# Approximate values from a learned model for known or invented materials (not first-principles results)

Y15Ni3B2Pd4Au6 (P4/mmm, tetragonal) by ML-DFT (r2SCAN) => real permittivity ε′ at 633 nm -2.8